Surrogate-model predictions for possibly hypothetical materials (not calculations).

formula, symmetry, theory, result
cubic Ir1 Mg1 Rh1 Ti1, F-43m, ML-r2SCAN, average interband dielectric loss factor ε″ over the 800–2500 nm band 53
monoclinic Ca3 Ge8 O24 Zn2, P2/c, "ML-HSE06, on the structure from r2SCAN, of the electrons alone, at long wavelengths", optical birefringence 0.06
triclinic Ni2 O5 Sc2, P-1, ML-r2SCAN+U+rVV10, maximum ωLO(Γ) 698 1/cm
orthorhombic Ag1 Cr1 O5 Y1, Pbam, ML-r2SCAN+U, maximum ωLO(Γ) 966 1/cm